{"formula": "TaScNiMgO₆", "sg": "R3", "xc": "ML-HSE06", "ε_∞": 4.1}
{"formula": "ZnSmCsS₃", "sg": "Cmcm", "xc": "ML-r2SCAN and r2SCAN+rVV10", "ε_∞": 4.5}